Learned estimates of DFT results for known or invented materials:

We ran ML-HSE06 + SOC on the junction between In0.5Ga0.5P0.75Sb0.25 and MgS on a (001) GaAs substrate (remark: this method failed a lab check) and found that its valence band lineup (In0.5Ga0.5P0.75Sb0.25 measured from MgS) is 2.54 eV.
When the junction between In0.75Ga0.25P and Al0.75Ga0.25As on a (001) InP substrate is calculated with ML-HSE06 + SOC (remark: this method failed a lab check), the valence band lineup (In0.75Ga0.25P measured from Al0.75Ga0.25As) is -0.12 eV.
We ran ML-HSE06 + SOC on the junction between GaAs and AlAs0.75Sb0.25 on a (001) InP substrate (remark: this method failed a lab check) and found that its valence band lineup (GaAs measured from AlAs0.75Sb0.25) is 0.36 eV.
We ran ML-HSE06 + SOC on Zn0.625Cd0.375Se0.9375Te0.0625/MgS on GaSb(001) (remark: this method failed a lab check) and found that its valence band lineup (Zn0.625Cd0.375Se0.9375Te0.0625 measured from MgS) is 1.43 eV.
When the junction between GaAs and ZnS0.25Se0.75 on a (001) Si0.75Ge0.25 substrate is calculated with ML-HSE06 + SOC (remark: this method failed a lab check), the valence band lineup (GaAs measured from ZnS0.25Se0.75) is 1.07 eV.
We ran ML-HSE06 + SOC on the junction between GaSb and CdSe on a (001) InAs0.875P0.125 substrate (remark: this method failed a lab check) and found that its valence band lineup (GaSb measured from CdSe) is 1.45 eV.
We ran ML-HSE06 + SOC on ZnS0.125Te0.875/Al0.75Ga0.25As0.6875Sb0.3125 on GaSb(001) (remark: this method failed a lab check) and found that its valence band lineup (ZnS0.125Te0.875 measured from Al0.75Ga0.25As0.6875Sb0.3125) is -0.27 eV.
When the junction between Si0.53125Ge0.46875 and Ge on a (001) Si0.75Ge0.25 substrate is calculated with ML-HSE06 + SOC (remark: this method failed a lab check), the valence band lineup (Si0.53125Ge0.46875 measured from Ge) is -0.57 eV.